Estimates for ideal, clean interfaces

| compound | method | work of separation W_sep [J m-2] |
|---|---|---|
| fcc Au(110) on hexagonal Tc(10-10) | ML-estimated r²SCAN+rVV10 | 3.27 |